Properties predicted by machine learning for possibly hypothetical materials (not simulated directly).

When TiGa8Si4Sn2Mo24 (Immm) is calculated with ML-DFT (r2SCAN), the B0 is 222 GPa.

We ran ML-r²SCAN+U on Li5Ga3Sb2O10 (P1) and found that its B0 is 57 GPa.